Machine-learning estimates:

When a ZrRu(100)/Si(100) junction is calculated with ML-r2SCAN+rVV10 (remark: this method failed a lab check), the ideal work of separation is 4.33 J/m2. When Ir(111)/Mo2C(110) (ζ-Fe2N type) is calculated with ML-r2SCAN+rVV10 (remark: this method failed a lab check), the ideal work of separation is 4.74 J/m2. We ran ML-r2SCAN+rVV10 on InGaYOx glass (In:Ga:Y = 68:18:14) (remark: a learned potential made the glass) and found that its density is 6.38 g/cm³. We ran ML-DFT (r2SCAN) on the (10-1) surface of Y2LaPd [Cm] and found that its specific surface energy is 0.92 J/m2.